Estimates for ideal, clean interfaces

Task: estimate the ML-predicted r2SCAN+rVV10 result for K(110) deposited on scheelite-type HfGeO4(112) (remark: this method failed a lab check: a work of adhesion's change between two substrates).
Answer: ideal work of separation (W_sep) 1.37 J m⁻²

Task: estimate the ML-predicted r2SCAN+rVV10 result for a Ba2TiO4(10-1) (P21/c)/HoNiSb(110) (F-43m) stack.
Answer: separation work 1.37 J m⁻²

Task: estimate the ML-predicted r2SCAN+rVV10 result for a TiRu(111) (Pm-3m)/BiF3(100) (Pnma) stack (remark: this method failed a lab check: work of separation).
Answer: separation work 2.29 J m⁻²

Task: estimate the ML-predicted r2SCAN+rVV10 result for a Cr3C2(001) (Pnma)/NbPd3(101) (I4/mmm) stack.
Answer: separation work 4.73 J m⁻²

Q: What does ML-predicted r2SCAN+rVV10 give for a KSmS2(10-14) (R-3m)/CdS(110) (F-43m) stack?
A: The separation work is 0.69 J m⁻².

Task: estimate the ML-predicted r2SCAN+rVV10 result for R3m InGaZnO4(11-20) on Pm-3m Sr3BiN(110).
Answer: separation work 1.74 J m⁻²

Q: What does ML-predicted r2SCAN+rVV10 give for a ZrN(100) (Fm-3m)/Hf2Si(001) (I4/mcm) stack?
A: The separation work is 3.35 J m⁻².

Q: What does ML-predicted r2SCAN+rVV10 give for a W(100) (Im-3m)/NdCd(111) (Pm-3m) stack?
A: The separation work is 3.41 J m⁻².